Surrogate-model predictions

| Crystal | Method | Remark | Work of separation W_sep [J/m^2] |
|---|---|---|---|
| Ta(110) on WSi2(110) (molybdenum disilicide structure) | ML-estimated r2SCAN+rVV10 | this method has passed no lab check, and failed one on pairs that react | 5 |
| rhombohedral InSe(0001)/rhombohedral NiCl₂(0001) interface | ML-estimated r2SCAN+rVV10 | - | 0.2 |
| La(001)/TiO₂(001) (brookite type) | ML-estimated r2SCAN+rVV10 | this method failed a lab check: a work of adhesion's change between two substrates | 2.1 |
| cubic HfW₂(100)/tetragonal Fe₂B(001) interface | ML-estimated r2SCAN+rVV10 | - | 5.3 |